Estimates, from a fitted model

Columns: ML-estimated band gap [eV]; ML-estimated Debye temperature [K]; ML-estimated atomic volume Ω [Å³]
Mg6Ge6O24Sn0.01H11.99 is 5.67 490 10.27
Ru0.9Ir0.1O2 is 0.56 540 10.46
Pb0.9Sr0.1Se is 0.43 170 29.0
MnCu7ISe5 is 1.13 200 19.28
Ba4Au3S8F is 1.79 190 25.3
SrK2Cl4 is 7.56 220 30.9
SmBP2O8 (space group I41/amd) is 8.03 520 11.68
Sr8Sn3W3Br12O14 is 2.86 200 22.0
Ag4Pd3Cl10 is 1.91 140 22.9
K9Mn4Bi9 is 0.20 130 36.5
Rb2HfBr6 is 3.97 130 33.9
La0.5Y0.5In3S6 is 1.45 280 22.5
CdAg2I4 is 3.06 91 36.6
CdBiIO2 is 2.57 180 21.0
Rb2SnBr4.7Cl1.3 (space group Fm-3m) is 3.11 130 33.0
RbNb3S2O12 is 3.41 350 14.79
Mg2In4ReAgO12 is 2.26 410 11.79
Sr0.05Pb0.95S is 0.56 190 26.3
AgAlGeSe4 is 2.22 210 24.6
Ba0.2Sr1.8ZnWO6 is 3.65 360 12.68
CuNi(CP)4 is 1.78 280 19.35
Lu0.48Pr0.52VO4 is 3.42 390 13.85
AlTe2O5 (space group Cmcm) is 3.98 340 13.88
MgSe0.4O0.6 is 4.72 540 13.67